Machine-learning estimates, not calculations

[ML-hybrid DFT (HSE06)] monoclinic HfO2 [P2_1/c], N–Lu complex (N_i–Lu_Hf): association energy (positive = bound) for (Lu_Hf–N_i)⁺ from Lu_Hf⁻ + N_i²⁺ = 0.8 eV
[estimated DFT (r2SCAN)] monoclinic ZrO2, Cr interstitial migration, 1+ charge state: migration barrier = 2.7 eV
[ML-hybrid DFT (HSE06)] 4H-SiC [P63mc], Bi on Si's site next to Zn on Si's site (remark: shallow levels aren't counted): (+/0) CTL above the VBM = 0.03 eV
[ML-estimated hybrid DFT (HSE06)] α-quartz SiO2, Ca–B complex (Ca_Si–B_Si): association energy (positive = bound) for (B_Si–Ca_Si)²⁺ from B_Si⁺ + Ca_Si⁺ = 1.96 eV
[surrogate hybrid DFT (HSE06)] α-Al2O3 [R-3c], F–La complex (F_i–La_Al): association energy (positive = bound) for (La_Al–F_i)⁺ from La_Al⁺ + F_i⁰ = 1.17 eV
[ML-hybrid DFT (HSE06)] wurtzite ZnO [P63mc], Cu on Zn's site next to Hf on Zn's site (remark: shallow levels aren't counted): (2+/+) CTL above the VBM = 1.87 eV